Surrogate-model predictions for materials that may not exist (not simulated directly):

Compound, Symmetry, Functional, Result
tetragonal AgIn5Se4S4, "P-42m, tetragonal", ML-r²SCAN+rVV10, effective mass of holes 1.33 m_0
triclinic CaMg2Se4, "P-1, triclinic", ML-r²SCAN+U, effective mass of holes 1.06 m_0
Cs3NaBe3B12H20, P3m1, ML-r2SCAN, effective mass of holes 8.6 m_0
monoclinic K6Hf2Zn9Si4O24, "P2_1/c, monoclinic", ML-r²SCAN+rVV10, effective mass of holes 6.7 m_0
triclinic Li4NbV3Cr4W2O24, "P-1, triclinic", ML-r²SCAN+U, effective mass of holes 12.4 m_0
orthorhombic KZn2PH2, "Cmcm, orthorhombic", ML-r2SCAN, effective mass of holes 0.78 m_0
triclinic KRb5CaI7Cl, "P-1, triclinic", ML-r²SCAN+rVV10, effective mass of holes 4.7 m_0
C10H13Os2O7Re, P-1, ML-r²SCAN+rVV10, effective mass of holes 21.8 m_0
orthorhombic Nb2Pd3S8, "Pbam, orthorhombic", ML-r2SCAN, effective mass of holes 1.54 m_0
monoclinic In2NbO5, "C2/c, monoclinic", ML-r2SCAN, effective mass of holes 2.76 m_0
PbYAgS3, C2/m, "ML-HSE06 with spin-orbit coupling where it matters, averaged at 300 K, over all directions", avg. mh* at the HSE06 level 0.47 m_0
monoclinic Ti2Ta3O10, "P2_1/m, monoclinic", ML-r²SCAN+U, effective mass of holes 5.7 m_0
monoclinic AlTaWO7, "P2_1/c, monoclinic", ML-r2SCAN, effective mass of holes 3.7 m_0
LiHf3CdGaF18, C2/c, ML-r2SCAN, effective mass of holes 21.2 m_0
tetragonal Na3CdWO3F5, "P4/mmm, tetragonal", ML-r²SCAN+rVV10, effective mass of holes 1.55 m_0
LiCuSe2, P21/c, ML-r²SCAN+rVV10, effective mass of holes 0.99 m_0
Li2ZrTe2S, Cc, ML-r²SCAN+rVV10, effective mass of holes 0.45 m_0
monoclinic NaScGeTe3, "P2_1/m, monoclinic", ML-r²SCAN+rVV10, effective mass of holes 0.67 m_0
rhombohedral cobalt metagermanate, "R3c, rhombohedral", ML-r²SCAN+U, effective mass of holes 7.4 m_0
hexagonal Ag8Mo3O12I2, "P6_3/m, hexagonal", ML-r2SCAN, effective mass of holes 1.95 m_0
Rb3Ta2AsSe11, R3m, ML-r²SCAN+rVV10, effective mass of holes 2.82 m_0
monoclinic La2Mn2Cr6WO20, "C2/m, monoclinic", ML-r²SCAN+U, effective mass of holes 6.2 m_0
Sr2TaV2NiO10, P21/m, ML-r²SCAN+U, effective mass of holes 15.4 m_0
Rb4N21I, Cmcm, ML-r²SCAN+rVV10, effective mass of holes 10.9 m_0
monoclinic TlCa2ReN4, "P2_1/m, monoclinic", ML-r2SCAN, effective mass of holes 1.77 m_0
triclinic Lu2O3F2, "P-1, triclinic", ML-r²SCAN+U, effective mass of holes 3.4 m_0
monoclinic silver pyrosulfate, "C2/c, monoclinic", ML-r²SCAN+rVV10, effective mass of holes 4.1 m_0
rhombohedral BaMg8As6, "R-3, rhombohedral", ML-r²SCAN+rVV10, effective mass of holes 0.55 m_0
tetragonal K2UF8, "I4/mmm, tetragonal", ML-r2SCAN, effective mass of holes 11.8 m_0
trigonal ZrFeAs2I8, "P-31c, trigonal", ML-r²SCAN+rVV10, effective mass of holes 4.4 m_0
tetragonal Fr2TlMn2Br7, "I4/mmm, tetragonal", ML-r²SCAN+U+rVV10, effective mass of holes 3.7 m_0
MgZnTe2, Cm, ML-r²SCAN+rVV10, effective mass of holes 0.68 m_0